# A fitted model's guesses for known or invented materials

crystal & space group & system & method & remark & result \\
\hline
carbon dioxide & Pbcn & (021) face, from the bulk band edges & ML-r2SCAN & - & ionization potential 9.4 eV \\
calcium pyroantimonate & Imma & - & ML-r2SCAN, quasi-harmonic to first order & - & mean linear thermal expansion at 300 K by r2SCAN 8 10⁻⁶/K \\
C8H8O6Zn & C2/c & - & ML-r2SCAN & - & electronic permittivity by r2SCAN 2.9 \\
ZrAgGe & P$\bar{6}$2m & one germanium and one silver atom with their lattice sites swapped, charge: 0 & ML-r2SCAN & - & energy to exchange two nearby atoms 0.9 eV \\
Hf$_8$Th$_7$Ti$_{16}$GeC$_{32}$ & R$\bar{3}$ & neutral C vacancy defect, C-rich & ML-r2SCAN & - & formation energy -0.1 eV \\
LaPa$_3$C$_4$ & P4/mmm & (001) face & ML-RPBE & - & adsorption energy of CO by RPBE -1.7 eV \\
zirconium triselenide & P2$_1$/m & Vac$_{Se}$ migration, path: the easiest & ML-r2SCAN+rVV10 on a learned potential's paths & - & migration barrier 1.3 eV \\
Ni$_5$InSn & R3m & - & ML-r2SCAN & - & formation energy -0.1 eV/atom \\
Ru$_5$Ir$_7$ & Cmmm & (110) face & ML-RPBE & - & work function 4.7 eV \\
Na$_2$SrSnS$_4$ & R3c & at 300 K & ML-r2SCAN & - & isotopically pure lattice thermal conductivity 0.8 W/(m K) \\
YWN$_3$ & P2$_1$/m & Si substitutional on N & ML-r2SCAN with HSE06 band edges & further charges may be stable & transition level above valence band (+1/0) 1.9 eV \\
Ba$_3$As$_6$O$_6$N$_8$ & P$\bar{3}$ & N-on-O antisite & ML-r2SCAN with HSE06 band edges & further charges may be stable & transition level above valence band (+1/0) 0.4 eV \\
melt-quenched amorphous In$_2$O$_3$-B$_2$O$_3$-Ta$_2$O$_5$ (15 mol% B$_2$O$_3$ and 13 mol% Ta$_2$O$_5$, balance In$_2$O$_3$) & - & - & ML-r2SCAN+rVV10 & a learned potential made the glass & Young's modulus 100 GPa \\
scheelite-type LiYF$_4$ (101)/Bi (0001) interface & - & - & ML-r2SCAN+rVV10 & this method failed a lab check & work of separation 0.2 J/m² \\
Al8Mo11ReP24 & C2 & - & ML-r2SCAN & - & estimated band gap 0.0 eV \\
yttrium orthoniobate & I4$_1$/a & Sb substitutional on Nb, in the growth that favours it most & ML-r2SCAN with HSE06 band edges & further charges may be stable & formation energy with Fermi level in mid gap 0.0 eV \\
Ba$_2$In$_2$O$_5$ (100) (Ima2) covered by CuAl$_2$ (101) (I4/mcm) & - & - & ML-r2SCAN+rVV10 with HSE06 band edges & this method failed a lab check & electron barrier 0.3 eV \\
ordered GaSb$_{0.75}$P$_{0.25}$ & P$\bar{4}$3m & (210) face, from the bulk band edges & ML-r2SCAN+rVV10 & - & ionization potential 4.6 eV \\
ω-hafnium metal & - & isolated Ge solute atom & ML-r2SCAN & - & heat of solution from its element -0.6 eV \\
ScCr$_2$Pd & Cmcm & (112) face & ML-r2SCAN & - & work function 3.9 eV \\
MgI$_2$ (0001) (P$\bar{3}$m1)/TlErS$_2$ (0001) (R$\bar{3}$m) interface & - & - & ML-r2SCAN+rVV10 with HSE06 band edges & 4f levels left out & valence offset (film less substrate) -2.8 eV \\
Mg4GeS6 & Cc & - & ML-HSE06 & - & estimated band gap 3.4 eV \\
B$_4$Sb$_2$AsP & I4/mcm & - & ML-HSE06 & - & estimated band gap 0.9 eV \\
Lu$_5$N$_2$ & P$\bar{1}$ & - & ML-r2SCAN & - & bulk modulus 84 GPa \\